formula; space group; case; method; remark; result
Sb; R3̄m, rhombohedral; Y at infinite dilution; ML-r²SCAN+rVV10; -; E_sol relative to the pure solute element -1.10 eV
amorphous Al₂O₃–HfO₂–ZrO₂ (29 mol% Al₂O₃, 50.3 mol% HfO₂, 20.6 mol% ZrO₂); -; -; ML-r²SCAN+rVV10; a learned potential made the glass; energy of formation ΔE_f -3.51 eV/atom
O4 Sc1 Ta1; I4₁, tetragonal; -; ML-HSE06; -; predicted band gap E_g 5.29 eV
RaLa2PtO5; P4/mbm; -; ML-r2SCAN; -; hole effective mass 2.59 m₀
Ag4 Ba3 In5 Nb2 Sr2; P4/mbm, tetragonal; (201)-oriented surface; an ML model of the study of adsorption in HSE06 (starting from r²SCAN's structures); -; energy of hydrogen adsorption with the Heyd–Scuseria–Ernzerhof (HSE06) functional -0.80 eV
Al1 Au1 Pt6; P4/mmm, tetragonal; -; ML-r2SCAN; -; formation energy per atom -0.33 eV/atom
In2 O6 Sn1 Zn1; Pcca, orthorhombic; -; ML-r²SCAN+rVV10; -; incompressibility 172 GPa
Bi1 Hf1 Ru1; F4̄3m, cubic; -; ML-r2SCAN; -; plasma frequency ω_p 4.28 eV
Cl3 Co1; Fddd, orthorhombic; -; ML-r²SCAN+U+rVV10; -; formation energy per atom -0.76 eV/atom
Y2In on InAlP2(001); -; -; ML-r2SCAN; -; interfacial energy -1.47 J/m²
Mg1 Se2 Zn1; R3m, rhombohedral; zinc-on-selenium antisite; ML-DD-RSH-CAM; further charges may be stable; (0/+) donor level above the valence band 2.42 eV
Cr2 O5 Sr2; P2₁/c, monoclinic; -; ML-r2SCAN; -; incompressibility 117 GPa
Ca1 Cu2 Ga1 Ge1; Imm2, orthorhombic; -; ML-r2SCAN; -; predicted band gap E_g 0.00 eV
LiCdAlTe3; Cc; (010) surface; ML-r2SCAN; -; ionization potential (IP) 5.72 eV
amorphous Se24Sb9S67; -; -; ML-r²SCAN+rVV10; a learned potential made the glass; energy of formation ΔE_f 0.06 eV/atom
F2 Ge1; P2₁2₁2₁, orthorhombic; -; ML-r²SCAN and r²SCAN+rVV10; -; static k value 14.6